{"formula": "Y3GeSe2", "sg": "Immm", "xc": "ML-r²SCAN+rVV10", "stiffness coefficient c11 [GPa]": 167}
{"formula": "ordered Cd₀.₂₅Mg₁.₇₅C₃", "sg": "Im-3, No. 204", "xc": "ML-r²SCAN+U", "stiffness coefficient c11 [GPa]": 224}